However they are worded, all statements below give machine-learned estimates of the named method's results, not calculations or measurements. Some random noise has been added.

If you need the work of separation after relaxation for the TiAl(101)/Pd-terminated PdCoO2(0001) (delafossite structure) stack with 4.4 atoms of C per square nanometre between the layers (remark: this method has passed no lab check, and failed one on pairs that react), estimated r2SCAN+rVV10 gives about 4.94 J/m^2.
System: TiN(001) on HfO2(100) (polar orthorhombic hafnia structure) with 5.5 atoms of F per square nanometre where the two meet (remark: not checked against measurements); functional: estimated r2SCAN; work of separation (relaxed, with the impurity staying on whichever surface gives the lower energy): about 1.2 J/m^2.
If you need the relaxed film-substrate work of separation for the Tl(0001)/B-terminated TaB2(0001) (aluminium diboride structure) boundary decorated with C at a coverage of 1.43 ML (remark: not checked against measurements), estimated r2SCAN gives about 0.3 J/m^2.
For Ta(110) on LiYF4(101) (scheelite structure) with B at 13.1 atoms per nm² where the two meet (remark: this method failed a lab check: a work of adhesion's change between two substrates), estimated r2SCAN+rVV10 gives the relaxed film-substrate work of separation as 0.6 J/m^2.
With exchange and correlation described by estimated r2SCAN+rVV10, the relaxed work of adhesion for LaOBr(001) (matlockite structure) covered first with Mn impurities at 5.8e14 cm⁻² and then with Sb(0001) (remark: this method failed a lab check: a work of adhesion's change between two substrates) is 0.3 J/m^2.
